Machine-learning estimates, not calculations

Calculations on a complex of O substituting for N and a single Re atom replacing Ga at nearest-neighbour separation in wurtzite GaN (space group P63mc) with ML-HSE06 (remark: shallow levels aren't counted) yield a +1/0 thermodynamic level (from VBM) of 2.32 eV.
Calculations on a defect pair of a vanadium dopant on a Si site and a Be dopant on a Si site in 4H-carborundum with ML-estimated hybrid DFT (HSE06) (remark: shallow levels aren't counted) yield a (0/−) level relative to the valence band maximum of 0.65 eV.
With estimated HSE06, we obtain for one As atom in place of a host Mo atom with a single K atom replacing Mo as its nearest neighbour in bulk 2H-MoS2 (remark: shallow levels aren't counted) a (-2/-3) level measured from the valence band maximum of 1.29 eV.
With ML-HSE06, we obtain for Al at a site normally held by Si paired with O at an interstitial site at nearest-neighbour distance in β-Si3N4 (remark: shallow levels aren't counted) a location of ε(0/-1) above the valence band edge of 0.95 eV.
With ML-predicted HSE06, we obtain for interstitial carbon beside gold replacing a carbon atom in diamond (C) (remark: shallow levels aren't counted) a transition level above valence band (+1/0) of 1.78 eV.
Calculations on Ge on Al's site next to Sn on Al's site in α-Al2O3 with ML-predicted HSE06 (remark: shallow levels aren't counted) yield a ε(-2/-4) − E_V of 7.93 eV.
Calculations on the Fe_Ge substitutional defect paired with In at a site normally held by Ge at nearest-neighbour distance in diamond-cubic Ge (space group Fd-3m) with estimated HSE06 (remark: shallow levels aren't counted) yield a 0/-1 charge-state transition energy above the VBM of 0.1 eV.
With estimated HSE06, we obtain for the first-neighbour pair formed by Ga occupying one Zr site and Re at a site normally held by Zr in m-ZrO2 (remark: shallow levels aren't counted) a (+2/+1) level measured from the valence band maximum of 2.43 eV.